We used a machine-learned model to estimate what the named method would give for every value below; these are not calculations or measurements. Some random noise has been added.

[surrogate DFT-r2SCAN] The interfacial work of separation for a film of Al (001) on rock salt-type VN (001) with 5.3 atoms/nm² of B at the interface (remark: not checked against measurements) is 1.3 J/m².
In the surrogate r2SCAN+rVV10 description of Ni (111) bonded to cubic perovskite-type KTaO3 (110) with an amount of O equivalent to 0.61 ML in between (remark: this method failed a lab check: a work of adhesion's change between two substrates), the work of separation (relaxed separated slabs minus the joined interface, per unit area, with the impurity on its preferred side) is about 1.0 J/m².
Surrogate DFT-HSE06 | Ag_i-Na_i in tetragonal O4SiZr (I4_1/amd) | binding energy (positive if they attract) (between neutral defects) | 0.6 eV
The surrogate DFT-r2SCAN dopant segregation energy (positive if the dopant prefers the semiconductor interior to every interface site) for Se occupying one Si site at the Mo3Ge (A15)/Si (110) interface (remark: an idealized interface) is -2.0 eV.
Checked the surrogate r2SCAN+rVV10 relaxed film-substrate work of separation for Au (001) bonded to scheelite-type CaMoO4 (001) with 12.0 F atoms per square nanometre in between (remark: this method failed a lab check: a work of adhesion's change between two substrates) and got 0.9 J/m².
If surrogate DFT-r2SCAN is used for a single Hf interstitial located at the Si (100)/VGe2 boundary (remark: an idealized interface), the resulting dopant segregation energy is -2.6 eV.
At the surrogate DFT-HSE06 level, the binding energy (positive if they attract) (between neutral defects) for B on Ca's site next to interstitial Ti in CaF2 (Fm-3m) is about 1.8 eV.
In surrogate DFT-HSE06, the trapping energy (energy released when the neutral cluster binds one more neutral interstitial) associated with the dopant-decorated vacancy TeV in α-germanium after capturing the H interstitial is 2.3 eV.
According to surrogate DFT-HSE06, the pair binding energy (positive = bound) for neutral pair from neutral constituents for a vacancy of Sb next to interstitial Al in zinc-blende GaSb (F-43m) equals 3.63 eV.
Note on Bi_O-Cl_i in rutile SnO2 (#136): binding energy of the complex for neutral pair from neutral constituents (positive means attraction) with surrogate DFT-HSE06 is 3.1 eV.
In the case of interstitial Pt adjacent to interstitial Cu in α-Ge, the E_bind (energy cost of separating the pair) for neutral defects from surrogate DFT-HSE06 is about 1.0 eV.
Modelling a vacancy decorated with four Te on adjacent substitutional sites in Ge (germanium) with surrogate DFT-HSE06, one finds that the total neutral-cluster binding energy is 8.57 eV.
Density functional theory with surrogate DFT-HSE06 puts the E$_b$ (neutral pair from neutral constituents, isolated defects minus complex) for the Au$_{\mathrm{i}}$–Ni$_{\mathrm{Si}}$ complex in silicon at 2.0 eV.
